a P-6m2 TaN (11-20)/R-3m RbTbS2 (10-14) stack was studied in ML-r²SCAN+rVV10 with HSE06 band edges (remark: this method failed a lab check; 4f levels left out), where its electron barrier equals 0.60 eV.